Surrogate-model predictions

Calculations on P at an O site paired with a Sb atom occupying a Ge site in rutile GeO2 with surrogate HSE06 yield a binding energy (positive if they attract) (P_O(+5) + Sb_Ge(+1) → P_O–Sb_Ge(+6)) of -1.31 eV.

With ML-predicted HSE06, we obtain for a hafnium atom occupying a zirconium site next to a tungsten atom occupying a zirconium site in monoclinic ZrO2 a binding energy for E_F pinned at the conduction band's bottom of -0.02 eV.

Calculations on one O atom in an interstitial position paired with interstitial F at nearest-neighbour distance in wurtzite GaN with estimated HSE06 yield a binding energy associated with F_i(+1) + O_i(0) → F_i–O_i(+1) of 1.31 eV.

With ML-HSE06, we obtain for a nearest-neighbor pair of a S_Si substitution and an Ag atom occupying a Si site in diamond cubic Si (Fd-3m) a binding energy (attraction positive) for Ag_Si(-1) + S_Si(0) → Ag_Si–S_Si(-1) of 2.27 eV.

Calculations on the Se-on-O substitution with the Y-on-Hf substitution as its nearest neighbour in monoclinic HfO2 with surrogate HSE06 yield a fixed-charge binding energy (q = +5) of 1.65 eV.

With ML-predicted HSE06, we obtain for an interstitial H atom next to substitutional Sb on the Ga site in InGaZnO4 (P2/m) (an ordered alloy) a binding energy of the pair in charge state +3 of -0.69 eV.

Calculations on Cl on C's site next to Sc on Si's site in 4H-SiC with ML-predicted HSE06 yield a charge-conserving binding energy for Cl_C(-1) + Sc_Si(-1) → Cl_C–Sc_Si(-2) of 0.78 eV.

Calculations on Mg at an Al site beside Be replacing an Al atom in α-Al2O3 with ML-predicted HSE06 yield a binding energy with the Fermi level at mid-gap of -0.45 eV.

With ML-estimated HSE06, we obtain for the 1NN complex of the F_i defect with Na at an interstitial site in anatase TiO2 a binding energy of the pair in charge state +1 of 0.19 eV.

With surrogate HSE06, we obtain for Se on Te's site next to interstitial F in zinc-blende ZnTe a binding energy (attraction positive) for Se_Te(0) + F_i(-1) → Se_Te–F_i(-1) of 0.14 eV.

With ML-predicted HSE06, we obtain for Na on Hf's site next to interstitial Na in zircon-type HfSiO4 a binding energy evaluated at the valence band's top of 0.19 eV.

Calculations on Re on Ga's site next to interstitial H in beta-Ga2O3 (C2/m) with estimated HSE06 yield a binding energy (positive if they attract) (Re_Ga(0) + H_i(+1) → Re_Ga–H_i(+1)) of 0.19 eV.